1. non-crystalline La2O3-SiO2 (molar ratio 63.9:36.1): ML-r²SCAN (remark: a learned potential made the glass) estimated gap with tail states 4.10 eV
2. glassy Al–Mg–O–N (30.7 at.% Al, 13.8 at.% Mg, 46.6 at.% O and 8.9 at.% N): ML-r²SCAN (remark: a learned potential made the glass) estimated gap with tail states 3.00 eV
3. non-crystalline GeO2-La2O3 (molar ratio 98.5:1.5): ML-r²SCAN (remark: a learned potential made the glass) estimated gap with tail states 3.73 eV
4. non-crystalline SiO2–MgO (69 mol% SiO2, 31 mol% MgO): ML-r²SCAN (remark: a learned potential made the glass) estimated gap with tail states 4.39 eV
5. amorphous Si33As55Se12: ML-HSE06 (remark: a learned potential made the glass) estimated gap without tail states 1.94 eV
6. amorphous Ge52Y35Mg13 oxide: ML-HSE06 (remark: a learned potential made the glass) estimated gap with tail states 4.84 eV
7. amorphous Si83La13Y4 oxide: ML-r²SCAN (remark: a learned potential made the glass) estimated gap with tail states 4.60 eV
8. amorphous Ge43Sb16Se24Te17: ML-r²SCAN+D3 (remark: a learned potential made the glass) estimated gap without tail states 1.09 eV
9. non-crystalline SiO2–Ta2O5–La2O3 (64.9 mol% SiO2, 29.1 mol% Ta2O5, 6.1 mol% La2O3): ML-r²SCAN (remark: a learned potential made the glass) estimated gap with tail states 3.94 eV
10. non-crystalline Si0.41Mg0.26Al0.17Ta0.16O0.87N0.58: ML-r²SCAN (remark: a learned potential made the glass) estimated gap with tail states 2.86 eV
11. non-crystalline Ge56Se25Sb19: ML-r²SCAN+D3 (remark: a learned potential made the glass) estimated gap without tail states 1.15 eV
12. non-crystalline Si0.52Mg0.41Ti0.07O1.02N0.38: ML-r²SCAN (remark: a learned potential made the glass) estimated gap with tail states 2.49 eV
13. non-crystalline Se74Sb26: ML-HSE06 (remark: a learned potential made the glass) estimated gap without tail states 1.39 eV
14. amorphous Si64Y29Sr7 oxide: ML-HSE06 (remark: a learned potential made the glass) estimated gap with tail states 5.75 eV
15. non-crystalline Te69Si18Sb13: ML-HSE06 (remark: a learned potential made the glass) estimated gap without tail states 1.49 eV
16. amorphous Si18As82: ML-r²SCAN+D3 (remark: a learned potential made the glass) estimated gap without tail states 1.49 eV
17. non-crystalline Te66Sb13Ge12Se9: ML-r²SCAN+D3 (remark: a learned potential made the glass) estimated gap without tail states 0.97 eV
18. non-crystalline Mg0.44Ge0.42Al0.14O1.36N0.09: ML-r²SCAN (remark: a learned potential made the glass) estimated gap with tail states 3.25 eV
19. non-crystalline Si0.68Al0.32O1.6N0.16: ML-r²SCAN (remark: a learned potential made the glass) estimated gap with tail states 4.13 eV
20. amorphous As23Si14Te16S47: ML-r²SCAN+D3 (remark: a learned potential made the glass) estimated gap without tail states 1.77 eV
21. non-crystalline Al2O3-Sc2O3-SiO2 (molar ratio 79:11.4:9.5): ML-r²SCAN (remark: a learned potential made the glass) estimated gap with tail states 4.22 eV
22. non-crystalline La2O3–Al2O3–SiO2 (43.4 mol% La2O3, 20.5 mol% Al2O3, 36.1 mol% SiO2): ML-r²SCAN (remark: a learned potential made the glass) estimated gap with tail states 4.31 eV
23. amorphous Si44Ge20Se20Te16: ML-r²SCAN+D3 (remark: a learned potential made the glass) estimated gap without tail states 1.38 eV
24. amorphous As52Al48 oxynitride with 5% N: ML-HSE06 (remark: a learned potential made the glass) estimated gap with tail states 4.35 eV
25. non-crystalline S43Sb33Te14Si10: ML-HSE06 (remark: a learned potential made the glass) estimated gap without tail states 2.03 eV
26. non-crystalline SiO2–Ta2O5–Y2O3 (76.5 mol% SiO2, 12.3 mol% Ta2O5, 11.1 mol% Y2O3): ML-HSE06 (remark: a learned potential made the glass) estimated gap with tail states 5.26 eV
27. non-crystalline SiO2–SrO–Ta2O5 (73.6 mol% SiO2, 22.8 mol% SrO, 3.6 mol% Ta2O5): ML-HSE06 (remark: a learned potential made the glass) estimated gap with tail states 5.32 eV
28. non-crystalline Ge0.95La0.05O1.05N0.62: ML-HSE06 (remark: a learned potential made the glass) estimated gap with tail states 3.43 eV
29. non-crystalline Ge30Si25Te24Se21: ML-HSE06 (remark: a learned potential made the glass) estimated gap without tail states 1.63 eV
30. non-crystalline SiO2–Y2O3–Al2O3 (85.7 mol% SiO2, 7.4 mol% Y2O3, 6.9 mol% Al2O3): ML-r²SCAN (remark: a learned potential made the glass) estimated gap with tail states 4.81 eV
31. non-crystalline Se50Ge45Sb5: ML-r²SCAN+D3 (remark: a learned potential made the glass) estimated gap without tail states 1.44 eV
32. non-crystalline S55Sb31Se14: ML-r²SCAN+D3 (remark: a learned potential made the glass) estimated gap without tail states 1.40 eV